Machine-learning estimates, not calculations

crystal, case, method, result
bulk 2H-MoS2, substitutional In on the Mo site and a vacancy on the Mo sublattice side by side, surrogate HSE06, binding energy (positive if they attract) (In_Mo(-2) + v_Mo(-1) → In_Mo–v_Mo(-3)) 0.3 eV
wurtzite GaN, Ge_Ga-Si_N complex, ML-HSE06, "complex binding energy, Ge_Ga(+1) + Si_N(-1) → Ge_Ga–Si_N(0) 1.03 eV"